# Estimates from a network trained on simulations for real and hypothetical materials (not first-principles results)

Li2ZrF6 (space group P-31m)
functional: ML-r²SCAN and HSE06
static dielectric constant ε$_0$: 8.9

tetragonal ZrHfSr$_2$N$_4$ (space group P4mm)
functional: ML-r²SCAN
static dielectric constant ε$_0$: 27.5

orthorhombic Cr$_2$Bi$_6$O$_{15}$ (space group Ccc2)
functional: ML-r²SCAN
static dielectric constant ε$_0$: 24.7

orthorhombic LaTl$_2$P$_2$S$_7$ (space group Cmc2$_1$)
functional: ML-r²SCAN and r²SCAN+rVV10
static dielectric constant ε$_0$: 12.9

tetragonal MgK$_2$GeTe$_4$ (space group I$\bar{4}$2m)
functional: ML-r²SCAN and r²SCAN+rVV10
static dielectric constant ε$_0$: 9.4

Ni2(OH)3Br (space group C2/m)
functional: ML-r²SCAN+U and HSE06
static dielectric constant ε$_0$: 6.20

Zn2O3 (space group R-3)
functional: ML-r²SCAN
static dielectric constant ε$_0$: 10.2

tetragonal Ac$_2$SrTe$_4$ (space group I$\bar{4}$2d)
functional: ML-r²SCAN and r²SCAN+rVV10
static dielectric constant ε$_0$: 18.2